Estimated by a model fitted to DFT

With ML-estimated HSE06, we obtain for a fluorine dopant on a carbon site paired with the vanadium interstitial in 4H-SiC (space group P63mc) (remark: shallow levels aren't counted) a double donor level (2+/+) above E_v of 1.52 eV.
Calculations on the first-neighbour pair formed by the P_O substitutional defect and the Al-on-Hf substitution in monoclinic HfO2 with ML-predicted HSE06 yield a pair binding energy for a Fermi level at mid-gap of 1.25 eV.
With ML-estimated HSE06, we obtain for the Y_Al-Cl_i pair in α-Al2O3 (space group R-3c) a defect-pair binding energy for Y_Al(0) + Cl_i(+1) → Y_Al–Cl_i(+1) of 0.54 eV.
With estimated HSE06, we obtain for antimony in place of one silicon atom next to interstitial oxygen in α-quartz SiO2 (remark: shallow levels aren't counted) a transition level below conduction band (-1/-3) of 0.71 eV.